# Values estimated by a neural network (not simulated directly)

According to ML-r2SCAN+rVV10, WB (112) covered by Al (001) (remark: this method failed a lab check) has a work of separation of 2.92 J m-2.
At the ML-r2SCAN+rVV10 level, Zr-ended SrZrO3 (010) covered by Ba (110) (remark: this method failed a lab check) shows a work of separation of 1.41 J m-2.